Formula & Symmetry & Case & Theory & Result \\
\hline
AlMo6Ge(10-17) & R3 & - & ML-RPBE & ΔE_H (RPBE) -0.74 eV \\
Al4CrSiB2(001) & I4/mcm & - & ML-RPBE & ΔE_O (RPBE) -1.47 eV \\
CuLaBaSe3(201) & Pnma & - & ML-RPBE & RPBE-calculated adsorption energy E_ads for NH2 0.71 eV \\
FeCoPb2 & P21 & (101) surface & ML-RPBE & ΔE_H (RPBE) -0.22 eV \\
Fe2SiO4(100) & Fd-3m & - & an ML model of the study of adsorption in HSE06 (starting from r²SCAN+rVV10's structures) & S adsorption energy (HSE06) -0.82 eV \\
Co2MnGe & Fm-3m & (110) surface & ML-DFT-r2SCAN & r²SCAN ΔE_ads(H) -0.98 eV \\
Zn2BaP2(11-20) & P-3m1 & - & an ML model of the study of adsorption in HSE06 (starting from r²SCAN's structures) & S adsorption energy (HSE06) -0.80 eV \\
AuScC2(102) & P4/nmm & - & an ML model of the study of adsorption in HSE06 (starting from r²SCAN's structures) & energy of adsorption of CO from the Heyd–Scuseria–Ernzerhof (HSE06) functional -0.98 eV \\